Surrogate-model predictions

1T-PdTe2(0001)/hexagonal C(0001) by ML-predicted r2SCAN+rVV10 → work per unit area to separate the interface into two free surfaces 0.35 J/m²
tetragonal ZrSiS(001)/orthorhombic CaZrO3(010) by ML-predicted r2SCAN+rVV10 (remark: this method failed a lab check: work of separation) → work per unit area to separate the interface into two free surfaces 0.58 J/m²
α-V2C(111)/zinc-blende ZnTe(110) by ML-predicted r2SCAN+rVV10 (remark: this method failed a lab check: work of separation) → work per unit area to separate the interface into two free surfaces 1.96 J/m²
P-3m1 TiSe2(0001) on P6/mmm LaZn5(0001) by ML-predicted r2SCAN+rVV10 → work per unit area to separate the interface into two free surfaces 1.21 J/m²